ML-r2SCAN meta-GGA predicts that molybdenum monocarbide on hafnium silicate (remark: a learned potential made the glass; this method failed a lab check) has an effective workfunction Φ$_{eff}$ of 4.30 eV. ML-r2SCAN meta-GGA predicts that Ni$_2$CuGa (F-43m, #216) has an intrinsic resistivity at 300 K of 5.5 uOhm cm.